Rough figures, taken from calculations and perturbed at random.

For the complex binding energy (neutral defects, positive means attraction) for a substitutional nitrogen impurity adjacent to a substitutional sulfur impurity in α-Ge, the approximate DFT-HSE06 value is about 2.23 eV.
Within approximate DFT-HSE06, the (-1/-2) thermodynamic transition level below the conduction band edge for Ga on Al's site next to a vacancy of Al in theta-Al2O3 (C2/m) comes to 5.1 eV.
Density functional theory with approximate DFT-HSE06 puts the (0/-1) thermodynamic transition level below the conduction band edge for a vacant beryllium site adjacent to a vacant beryllium site in wurtzite BeO (remark: v_Be–v_Be can rearrange into a lower defect) at about 7.4 eV.
Approximate r2SCAN+rVV10 unrelaxed interfacial cleavage energy for 1L-GeS/Ag(111): 0.62 J m-2.
The approximate DFT-HSE06 data give the migration barrier in all three dimensions for interstitial arsenic diffusion in ZnS (F-43m, zinc-blende, 1- charge state) as about 0.84 eV.
Approximate HSE06 + spin-orbit coupling puts the ΦBn shift for gallium replacing silicon at site 3 (surrounded by 1 Ti and 3 Si) in atomic plane 1 of sample 4 of an amorphous Ti0.33Si0.67 contact on silicon at 0.2 eV.
For the ideal work of separation for the CaGa4O7(20-1) [C2/c]/GeSe(100) [Pnma] interface, the approximate r2SCAN+rVV10 value is 0.5 J m-2.
At the approximate DFT-r2SCAN level, the grain-boundary segregation free energy ΔG_seg for vanadium in Ti at 600 K is -0.16 eV.
We report the approximate r2SCAN+rVV10 with HSE06 band edges valence-band offset (bottom layer minus the top layer) for an YOBr/HfS2 heterobilayer (remark: this method failed a lab check: barrier for holes) as 1.4 eV.
